Rough figures, taken from calculations and perturbed at random

monoclinic HfO2, Y in place of one Hf atom paired with a H interstitial by approximate HSE06 → transition level above valence band (+1/0) -0.54 eV